# Properties predicted by machine learning for possibly hypothetical materials (not first-principles results)

crystal	space group	functional	remark	predicted energy gap [eV]
orthorhombic SmInSe3	#26	ML-HSE06+D3	4f levels left out	1.5
tetragonal ZnIn2GeAs4	#121	ML-DFT-HSE06	-	0.6
monoclinic Np3UCr8O16	#9	ML-DFT-HSE06	-	1.7
orthorhombic Cu4Ge3TiO12	#25	ML-DFT-HSE06	-	3.8